Estimates, from a fitted model

For each compound: ML-estimated melting point [K]; ML-estimated bulk modulus B [GPa]; ML-estimated linear thermal expansion coefficient [10⁻⁶/K]; ML-estimated formation enthalpy [eV/at.]; ML-estimated elastic modulus [GPa]
LuAu$_{13}$, 1367 153 15.2 -0.16 90
Cd$_{0.7}$Sr$_{0.3}$F$_{2}$, 1368 78 18.3 -3.0 77
yttrium sesquiselenide, 1883 55 10.0 -2.1 66
Rb6FePtS5, 1060 25.5 26.5 -1.2 29
Nb$_{6}$BrO$_{10}$, 1951 157 8.1 -2.6 190
Rb$_{3}$YBiI$_{3}$Cl$_{6}$, 862 16.4 28.6 -1.7 20
NaCoTe$_{2}$, 1034 40.8 20.1 -0.51 54
Zr$_{0.25}$Hf$_{0.75}$Se$_{0.9}$, 2233 121 9.7 -1.3 170
ytterbium digermanide, 1291 69 15.7 -0.61 90
Tb5P3, 2215 81 11.2 -1.4 110
Pt(ReO$_{4}$)$_{2}$, 838 24.8 18.9 -1.3 37
CaIBr [Pnma], 985 15.8 27.1 -2.1 21
BrN, 237 7.5 41.5 0.23 11
Ge$_{0.932}$In$_{0.068}$, 774 68 9.3 0.03 90
La$_{3}$Al$_{5}$O$_{12}$, 2071 154 7.9 -3.6 200
Rb3FeBr5 [I4/mcm], 751 14.6 31.4 -1.6 17
Mn$_{3}$ZnGeO$_{9}$, 1440 110 7.0 -1.8 140
thulium bromide, 1174 17.3 23.3 -2.2 23
Lu$_{6}$Ag$_{8}$PbO$_{15}$, 1701 121 4.9 -2.2 100
TaAl, 2226 176 8.0 -0.29 240
Na$_{8}$Sn$_{3}$Hg$_{3}$Sb$_{2}$S$_{16}$, 907 29.5 21.2 -0.78 36
Rb$_{3}$FeCl$_{6}$, 757 17.8 30.1 -1.8 20
Ni0.87Zn0.13O, 1969 187 11.3 -1.3 220
Sc$_{3}$Si$_{5}$, 1641 103 12.4 -0.66 180